Surrogate-model predictions

Formula & Theory & Remark & Work of separation [J/m²] \\
\hline
perovskite Ti₃AlC (110)/zinc-blende aluminum antimonide (110) & ML-r²SCAN+rVV10 & this method failed a lab check: work of separation & 3.14 \\